Predictions of a model fitted to DFT for possibly hypothetical materials (not simulated directly):

IrNbTi [Imma] / ML-r²SCAN / permittivity at 633 nm (ε2): 33.6
MgCoGa [Pmmm] / ML-r²SCAN / permittivity at 633 nm (ε2): 19.7
OSbV2 [P4/mmm] / ML-r²SCAN / permittivity at 633 nm (ε2): 18.6
Ge3Zr3CoPo2 [P-62m] / ML-r²SCAN / permittivity at 633 nm (ε2): 18.6